Values estimated by a neural network for possibly hypothetical materials (not simulated directly)

Crystal  Space group  System  Functional  Remark  Result
K2LiRhCl6  P-3m1  -  ML-r2SCAN+rVV10 shifted to the HSE06 gap  -  direct absorption edge (α = 10 μm⁻¹) 4.3 eV
Pd3RhBa6  P21/c, No. 14  -  ML-r²SCAN  -  absorptive part of the interband relative permittivity at 0.5 eV 37
GaBr3 (gallium tribromide)  R-3, No. 148  -  ML-r2SCAN+U+rVV10  -  C11 45 GPa
MgF2  P42/mnm  Te on F's site  ML-r2SCAN with HSE06 band edges  further charges may be stable  transition level ε(0/−) measured down from the CBM 3.4 eV